boron nitride (P6₃mc, No. 186), point defect Cuᵢ / ML-HSE (remark: further charges may be stable) / (+1/0) charge transition level above the VBM: 4.82 eV
HgCdTe₂ (Pmn2₁, No. 31), point defect Nd(Cd) / ML-DD-RSH-CAM (remark: further charges may be stable; 4f levels left out) / (+1/0) charge transition level above the VBM: 0.89 eV
MgCdSi₂P₄ (I4̄, No. 82), point defect Fe(Cd) / ML-HSE (remark: further charges may be stable) / (+1/0) charge transition level above the VBM: 0.20 eV
HgCd₃S₄ (P4̄3m, No. 215), point defect S(Hg) / ML-HSE (remark: further charges may be stable) / (+1/0) charge transition level above the VBM: 0.70 eV
Y2ZrO5 (Pnma), Zr on Y's site / ML-r2SCAN with HSE06 band edges (remark: further charges may be stable) / (+1/0) charge transition level above the VBM: 4.53 eV
BaSn₂S₃ (Pm, No. 6), point defect Nd(Ba) / ML-r2SCAN+rVV10 with HSE06 band edges (remark: further charges may be stable; 4f levels left out) / (+1/0) charge transition level above the VBM: 1.31 eV
dilithium peroxide (C2/m, No. 12), point defect Sn(O) / ML-HSE (remark: further charges may be stable) / (+1/0) charge transition level above the VBM: 1.91 eV
cadmium(II) selenide (P6₃mc, No. 186), point defect Hᵢ / ML-HSE (remark: further charges may be stable) / (+1/0) charge transition level above the VBM: 1.56 eV
Cu₂GaAlSe₄ (I4̄2m, No. 121), point defect Br(Se) / ML-HSE (remark: further charges may be stable) / (+1/0) charge transition level above the VBM: 1.30 eV
K₂TiAs₂ (Ibam, No. 72), point defect As(K) / ML-DD-RSH-CAM (remark: further charges may be stable) / (+1/0) charge transition level above the VBM: 0.49 eV
CaZnAs₆Pd₂O₁₅ (C2/c, No. 15), point defect N(O) / ML-DD-RSH-CAM (remark: further charges may be stable) / (+1/0) charge transition level above the VBM: 0.86 eV
YCuSe₂ (C2/m, No. 12), point defect Zr(Y) / ML-HSE (remark: further charges may be stable) / (+1/0) charge transition level above the VBM: 1.28 eV
ZnSc2O4 (Fd-3m), F on O's site / ML-HSE (remark: further charges may be stable) / (+1/0) charge transition level above the VBM: 4.88 eV
Ra₂Sc₂(Al₂O₅)(AlO₃)₂ (C2/c, No. 15), point defect Zr(Sc) / ML-r2SCAN with HSE06 band edges (remark: further charges may be stable) / (+1/0) charge transition level above the VBM: 5.00 eV
SrAu2S2 (I41/amd), La on Sr's site / ML-r2SCAN+rVV10 with HSE06 band edges (remark: further charges may be stable) / (+1/0) charge transition level above the VBM: 2.28 eV
Ba₃W₂O₉ (R3̄c, No. 167), point defect Ta(W) / ML-HSE (remark: further charges may be stable) / (+1/0) charge transition level above the VBM: 0.74 eV